orthorhombic Au1 Cd1 Se1 Te1 in I2$_{1}$2$_{1}$2$_{1}$; ML-r2SCAN+rVV10; K$_{0}$: 50 GPa
Bi14MoO24 in I4/m; ML-r²SCAN (remark: without LO-TO splitting); ω$_{max}$(Γ): 757 cm^-1
tetragonal Br6 K2 S1 in P4/mnc; ML-HSE06; electronic part of the relative permittivity (ε$_{el}$): 4.4
rhombohedral As2 Cd1 K6 Te1(02$\bar{2}$1) slab in R$\bar{3}$m; ML-r2SCAN+rVV10; γ$_{surf}$: 0.3 J/m²
tetragonal Bi9 Pd3 Rh1 Ta4 in I4/mmm; ML-r²SCAN; resistivity ρ at 300 K: 65 uOhm cm
CdMgO2 in Pna21; ML-HSE06; electronic part of the relative permittivity (ε$_{el}$): 3.5
Al0.4375Ga0.5625N/In0.25Ga0.75N on GaN(0001); ML-HSE06 with spin–orbit coupling (remark: this method failed a lab check); band offset VBM(Al$_{0.4375}$Ga$_{0.5625}$N) − VBM(In$_{0.25}$Ga$_{0.75}$N): -0.6 eV
cubic K(100) grown on trigonal CaMg$_{2}$As$_{2}$(10$\bar{1}$1); ML-r2SCAN+rVV10 (remark: this method failed a lab check); work of separation: 0.4 J/m²
Cmcm Ta3N5(110) on Cmc21 SrBi2Ta2O9(100); ML-r2SCAN+rVV10 with HSE06 band edges; band offset VBM(Ta$_{3}$N$_{5}$) − VBM(SrBi$_{2}$Ta$_{2}$O$_{9}$): 1.6 eV
CdSe$_{0.6875}$S$_{0.3125}$/AlSb$_{0.875}$As$_{0.125}$ heterostructure (substrate: InP(001)); ML-HSE06 with spin–orbit coupling (remark: this method failed a lab check); band offset CBM(AlAs$_{0.125}$Sb$_{0.875}$) − CBM(CdS$_{0.3125}$Se$_{0.6875}$): 1.1 eV
monoclinic La2 O5 Sr2 in C2/c; ML-r²SCAN (remark: without LO-TO splitting); ω$_{max}$(Γ): 505 cm^-1
cubic VH$_{2}$(111) grown on rhombohedral Ti$_{8}$C$_{5}$(0001); ML-r2SCAN+rVV10 (remark: this method failed a lab check); work of separation: 4.1 J/m²
tetragonal Mn1 Sc4 Se8 Zn1 in P$\bar{4}$; ML-HSE06; electronic part of the relative permittivity (ε$_{el}$): 7.0
hexagonal ordered K$_{0.5}$Rb$_{0.5}$Se in P$\bar{6}$2m; ML-r2SCAN+rVV10; effective hole mass: 2.4 m_e
tetragonal Al4 Ru1 Ti1 in I4/mcm; ML-r²SCAN; predicted band gap: 0.0 eV
P42/mnm IrO2(100) on Pnma Sr2Si(100); ML-r2SCAN+rVV10 (remark: this method failed a lab check); work of separation: 3.1 J/m²